A fitted model's guesses for real and hypothetical materials (not simulated directly)

* amorphous CaO-HfO2-Al2O3 (molar ratio 51.7:36:12.4): ML-r2SCAN with HSE06's shift (remark: a learned potential made the glass; this method failed a lab check) estimated Tauc gap 5.55 eV
* amorphous Ta68Nb21La11 oxide: ML-r2SCAN with HSE06's shift (remark: a learned potential made the glass; this method failed a lab check) estimated Tauc gap 4.48 eV
* amorphous Sn65Ga20Ir15 oxide: ML-r2SCAN with HSE06's shift (remark: a learned potential made the glass; this method failed a lab check) estimated Tauc gap 2.54 eV
* amorphous Ta53Y24Al23 oxide: ML-r2SCAN with HSE06's shift (remark: a learned potential made the glass; this method failed a lab check) estimated Tauc gap 4.92 eV